Calculated results with some random noise added

According to approximate r2SCAN, diffusion of interstitial Si in zincblende zinc(II) sulfide in No. 216 (neutral) (remark: At the highest saddle the closed shell isn't the lowest electronic state) has a migration barrier for 3D diffusion of 0.66 eV.

At the approximate HSE06 level, B on Mg's site in MgO in Fm-3m shows a (+1/0) level's depth below the conduction band minimum of 0.88 eV.

According to approximate HSE06, a Sn substitutional on Si next to F in an interstitial position in α-quartz silicon(IV) oxide (remark: Sn_Si–F_i(+1) can rearrange into a lower defect; Sn_Si–F_i can rearrange into a lower defect; the host may rearrange around Sn_Si–F_i(+1); F_i(+1) can rearrange into a lower defect; F_i can rearrange into a lower defect) has an E$_{bind}$ (Sn$_{Si}$ (q = 0) + F$_{i}$ (q = +1) → (Sn$_{Si}$-F$_{i}$) (q = +1), energy released on pairing) of 0.32 eV.

At the approximate HSE06 level, a Mg substitutional on B next to a Si substitutional on B in hexagonal boron nitride shows a (+2/+1) level relative to the valence band maximum of -0.09 eV.

At the approximate HSE06 level, an Al substitutional on Hf next to a Sc substitutional on Hf in HfZrO$_{4}$ (hafnium zirconate) in No. 7 (ordered arrangement of the alloy atoms) (remark: the host may rearrange around Al_Hf–Sc_Hf(0)) shows a (0/−2) level relative to the valence band maximum of 2.05 eV.

At the approximate HSE06 level, a Zr substitutional on Hf next to a missing O atom in HfO$_{2}$ (hafnium dioxide) in No. 29 shows a (−1/−2) level relative to the valence band maximum of 5.26 eV.

At the approximate HSE06 level, a N substitutional on O next to H in an interstitial position in cubic indium sesquioxide (remark: N_O–H_i(+4) may not be converged) shows an E$_{bind}$ (N$_{O}$ (q = +3) + H$_{i}$ (q = +1) → (N$_{O}$-H$_{i}$) (q = +4), energy released on pairing) of -1.08 eV.

According to approximate HSE06, a Mg substitutional on Ga next to a Zn substitutional on Ga in α-gallium mononitride has an E$_{bind}$ (Fermi level at the valence band maximum, energy released on pairing) of -0.05 eV.